To the reader: each result here is what a machine-learned model estimates the named functional would give, not a calculation or measurement. Some random noise has been added.

Estimated total association energy (energy released when the vacancy and all dopants come together, all species neutral) for a vacancy decorated with two In and two Si on adjacent substitutional sites in Ge (ML-HSE06 hybrid DFT): 2.22 eV.
The value we adopt for the ML-HSE06 hybrid DFT total association energy (energy released when the vacancy and all dopants come together, all species neutral) of the vacancy-dopant cluster As2Se2V in elemental silicon-I is 9.18 eV.
What does ML-r2SCAN meta-GGA give for the relaxed work of separation of Fe(110) bonded to fluorite-structured SrF2(111) with F at 5.8 atoms per nm² in between (remark: not checked against measurements)? 0.6 J/m2.
Checked the ML-HSE06 hybrid DFT binding energy for neutral pair from neutral constituents (positive means attraction) for a Cu–Ge defect pair (Cu_Si–Ge_Si) in diamond cubic Si and got 0.00 eV.
For the pairing energy (isolated defects minus complex) for neutral defects for the vacancy-Zn pair (Vac(O)–Zn(Zr)) in monoclinic ordered Hf0.5Zr0.5O2 (Pc, ordered alloy structure), the ML-HSE06 hybrid DFT value is about 6.1 eV.
Method: ML-r2SCAN meta-GGA; property: bulk-to-interface transfer energy (dopant energy at the best interface site minus that in the semiconductor); structure: the Te_Si substitutional defect at the Si(100) face beneath a layer of a-Nb2O5 (remark: an idealized interface; a learned potential made the glass); value: -0.7 eV.
This section concerns N at an interstitial site held at the Te2V complex in diamond cubic Si (Fd-3m), whose attachment energy (one extra neutral interstitial joining a neutral cluster, positive if bound) in ML-HSE06 hybrid DFT is 2.9 eV.
